Machine-learning estimates for materials that may not exist.

When V_Y in YBi2ScO6 [R3, #146] (in the growth limit that most favours this defect) is calculated with ML-r²SCAN with HSE06 band edges (remark: further charges may be stable), the defect formation energy with EF halfway between the VBM and CBM is 0.05 eV.
When NaLaSm2C2O9 [C2/c] is calculated with ML-DFT-r2SCAN, the ε(0) is 13.4.
We ran ML-r²SCAN with HSE06 band edges on a WN contact to Si (001), with segregated Be (remark: this method failed a lab check) and found that its φBn is 0.42 eV.
We ran ML-r²SCAN+rVV10 on amorphous Al49Fe29Sn22 oxynitride with 25% N (remark: a learned potential made the glass) and found that its ΔEf is -2.07 eV/atom.
When ordered Cs0.5Rb1.5S [C2/m, #12] is calculated with ML-r²SCAN+rVV10, the bulk modulus is 16.2 GPa.
We ran ML-r²SCAN with HSE06 band edges on a VIr contact to Si (001) (remark: this method failed a lab check) and found that its φBn is 0.58 eV.
When melt-quenched amorphous tungsten-hafnium-nickel (44 at.% W, 30 at.% Hf and 26 at.% Ni) is calculated with ML-DFT-r2SCAN (remark: a learned potential made the glass; the modulus is about 15% above a fully relaxed glass's), the tensile modulus is 144 GPa.
When AcH2 (110) (Fm-3m) on top of Nb3Pt (110) (Pm-3n) is calculated with ML-r²SCAN+rVV10 (remark: this method failed a lab check), the separation work is 2.54 J/m².
We ran ML-r²SCAN+rVV10 on Cs3LaY2S6 [C2/m, #12] and found that its rigidity modulus is 26.2 GPa.
When C13H16O4S2 [P21, #4] (T/K = 300) is calculated with ML-DFT-r2SCAN, the kL (no isotope scattering) is 1.16 W/m-K.
When C2/m Nb6C5(021) on F-43m ZnTe(110) is calculated with ML-r²SCAN+rVV10 with HSE06 band edges (remark: this method failed a lab check), the φBn is 1.04 eV.
We ran ML-DFT-r2SCAN on Hf6IrAs2 [P-62m] and found that its average linear thermal expansion coefficient at 300 K is 8.5 ppm/K.
When a NbSn2 contact to AlN (000-1) is calculated with ML-r²SCAN with HSE06 band edges (remark: this method failed a lab check), the φBn is 2.80 eV.
When a VPt3 contact to Cd2SeTe (001) is calculated with ML-r²SCAN with HSE06 band edges (remark: this method failed a lab check), the φBn is 0.17 eV.
When Al3BC3 [P-3c1, #165] is calculated with ML-DFT-r2SCAN, the average electron effective mass is 0.51 mₑ.
We ran ML-DFT-HSE06 on Mn3Sn8Ge4O18 [P-3] and found that its predicted band gap is 2.41 eV.
When melt-quenched amorphous hafnium-titanium (55 at.% Hf and 45 at.% Ti, mass density 2.671 g cm⁻³) is calculated with ML-DFT-r2SCAN (remark: a learned potential made the glass), the static relative permittivity is 17.4.
We ran ML-DFT-r2SCAN on the (33-1) Sc8Co3AlAs12 surface [P1, #1] and found that its surface energy σ is 0.94 J/m².
We ran ML-r²SCAN+rVV10 on glassy Bi-Si-Al-Hf-O (cation ratio Bi:Si:Al:Hf = 39:24:21:16) (remark: a learned potential made the glass) and found that its ΔEf is -2.56 eV/atom.
We ran ML-r²SCAN+rVV10 on two-layer Bi2TeSe2 (remark: this method failed a lab check) and found that its interfacial work of separation is 0.291 J/m².
We ran ML-r²SCAN+rVV10 on glassy Ta-doped Y2O3 (13 cation % Ta) (remark: a learned potential made the glass) and found that its tensile modulus is 113 GPa.
We ran ML-r²SCAN+D4 on Ba2PtSe [R-3m, #166] and found that its rigidity modulus is 19.4 GPa.
When the (11-1) Cd2AlPaO6 surface [P21/c, #14] is calculated with ML-DFT-r2SCAN, the surface energy σ is 1.10 J/m².
We ran ML-r²SCAN+rVV10 with HSE06 band edges on the Ag5SbS4 (010) (Cmc21)/ScAlN2 (110) (Pmc21) [wurtzite (10-10)] heterointerface and found that its valence band offset Ev(Ag5SbS4) − Ev(ScAlN2) is 1.05 eV.